Estimates, from a fitted model

# ML-estimated static dielectric constant
Ba4BiB3O10 (Cm): 14.7
Ca₂TiSi₂O₇: 12.9
RuO₃: 18.7
YAs3O9 (Cc): 8.5
Sr2Ge2CuO7: 8.8
Eu2MnCoO6: 18.7
Bi₀.₁₁Y₀.₈₉VO₄: 12.8
P2CoO4: 6.7
Sr₄ErB₃O₁₀: 10.5
HoNbSi2CO10: 9.1
Pr₆Mn₄GePt₃O₂₁: 17.5
ordered Sr₀.₂₅Ca₀.₇₅O: 13.2
KSmO₄: 9.9
CuO₀.₅Se₀.₅: 13.0
Li₃VSe₄: 6.4
LuY2BrO4: 12.0